# Surrogate-model predictions for real and hypothetical materials (not calculations)

* YTe₅Se in P4/mmm: ML-r²SCAN bulk resistivity at room temperature 31.0 uOhm cm
* Cd₂Hf₅C₃ in R-3m: ML-PBEsol bulk resistivity at room temperature 21.7 uOhm cm